Crystal & Symmetry & Case & Functional & Remark & Result \\
\hline
junction between Al0.375Ga0.625As0.875P0.125 and Al0.0625Ga0.9375As0.875P0.125, pseudomorphic on AlAs0.9375P0.0625(001) & - & - & ML-HSE06 + SOC & this method failed a lab check & conduction band discontinuity ΔE_c (positive if higher in Al0.0625Ga0.9375As0.875P0.125) -0.23 eV \\
two-layer HgNiAsBr slab & - & - & ML-r²SCAN+rVV10 & this method failed a lab check & work of separation 0.360 J m⁻² \\
Ti3Mg2O8 & #12 & V_Mg migration, ion charge: 2, path: the easiest & ML-r²SCAN+rVV10 on a learned potential's paths & - & E_m 1.00 eV \\
Fm-3m Al(100) on R-3m NaLuS2(10-14) & - & - & ML-r²SCAN+rVV10 & this method failed a lab check & work of separation 0.59 J m⁻² \\
AuIn2(111)/ML WS2 contact & - & - & ML-r²SCAN+rVV10 with HSE06 band edges & this method failed a lab check & n-type Schottky barrier 0.56 eV \\
AlNaTe2 & #15 & - & ML-r²SCAN+rVV10 & - & κ_L (avg., isotopically pure, 300 K, r2SCAN-BTE) 0.75 W m-1 K-1 \\
Ga8Ge18S69Se5 glass & - & - & ML-r²SCAN+D3 & a learned potential made the glass & predicted electronic band gap ignoring tail states 2.05 eV \\
SiO2(100) [P41212]/cubic InSb(110) interface & - & - & ML-r²SCAN+rVV10 with HSE06 band edges & - & valence band discontinuity ΔE_v (positive if higher in SiO2) -3.85 eV \\